Compound	Space group	Case	Theory	Remark	Result
KNb0.5Sb0.5O3/Ba0.5Sr0.5TiO3 on CaZr0.5Ge0.5O3(001)	-	-	an ML model of a dielectric-dependent hybrid with spin–orbit coupling	this method failed a lab check	hole barrier from the first layer into the second layer -0.83 eV
ordered Li7I0.5Br0.5N2	No. 2	-	ML-DFT-r2SCAN	-	compression modulus 40.9 GPa
La(111) on AlF3(11−20) (rhombohedral trifluoride structure)	-	-	ML-r²SCAN+rVV10 with HSE06 band edges	-	n-type Schottky barrier 2.31 eV
Sr2IrTaO6	No. 14	substitutional Ca on the Sr site	an ML model of the study of a defect (r²SCAN, against HSE06's band edges, with one trapped carrier's self-interaction removed)	further charges may be stable	mid-gap defect formation energy in the most favourable chemical-potential limit 0.17 eV
Mg2Y deposited on ZnS(001)	-	-	ML-DFT-r2SCAN	-	γ_int -1.75 J m-2
Co3Si2Ge2(010)	No. 71	-	ML-DFT-r2SCAN	-	work function Φ 4.87 eV
SrZn2AlSi	No. 41	-	ML-DFT-r2SCAN	-	formation energy from the elements -0.33 eV/atom
CaCo(10-10)	No. 189	-	ML-RPBE	-	ΔE_ads(OH) at the RPBE level -1.87 eV
Na2SiGeO5	No. 19	-	ML-DFT-r2SCAN	without LO-TO splitting	highest optical phonon frequency at Γ 1047 cm^-1
Ba2TiSe4	No. 11	Ba interstitial, at the allowed chemical potentials that minimize its formation energy	ML-r²SCAN+rVV10 with HSE06 band edges	further charges may be stable	formation energy with the Fermi level at midgap 2.52 eV
Li2AlB2	No. 166	-	ML-DFT-PBEsol	-	shear modulus G 43.8 GPa
cubic Fe(100)/cubic MgTe2(100) Schottky contact	-	-	ML-r²SCAN+rVV10 with HSE06 band edges	this method failed a lab check	n-type Schottky barrier 1.04 eV
Y3AsSe3	No. 160	-	ML-DFT-HSE06	-	predicted E_gap 1.16 eV
Tl(IO3)(SeO4)	P21	(20-1) surface	ML-r²SCAN+rVV10	-	ionization potential (IP) 8.06 eV
melt-quenched amorphous Te–Se (42 at.% Te and 58 at.% Se)	-	-	ML-r²SCAN+D3	a learned potential made the glass	predicted band gap Eg excluding band-tail states 1.08 eV
BaMgPdGe2	No. 119	-	ML-DFT-r2SCAN	-	predicted E_gap 0.00 eV
Nb13Pd3(110)	No. 38	-	ML-DFT-r2SCAN	-	work function Φ 4.30 eV
Ir(111)/Sc2Si2O7(111) stack	-	-	ML-r²SCAN+rVV10	this method failed a lab check	interfacial work of separation 1.01 J m-2
ScZrAu2Ga2	P-6m2	(0001) surface	ML-DFT-r2SCAN	-	surface energy σ 1.36 J m-2
Li2HgSiO4	No. 121	-	ML-DFT-r2SCAN	without LO-TO splitting	highest optical phonon frequency at Γ 852 cm^-1
junction between In0.3125Al0.6875N and Al0.0625Ga0.9375N on a (0001) GaN substrate	-	-	ML-HSE06 with spin–orbit coupling	this method failed a lab check	electron barrier from the first layer into the second layer 0.28 eV
melt-quenched amorphous Al-Si-O-N (cation ratio Al:Si = 64:36, N/(N+O) = 0.24)	-	-	an ML model of a learned potential	-	mass density (ρ) 2.81 g/cm^3
ordered Zr0.5Ti0.5NiSn	No. 6	temperature: 300	ML-DFT-r2SCAN	-	isotope-pure κph at T = 300 K, averaged over directions (BTE, r2SCAN) 12.9 W/mK
ScIrS3	No. 2	-	ML-DFT-r2SCAN	-	formation energy from the elements -1.26 eV/atom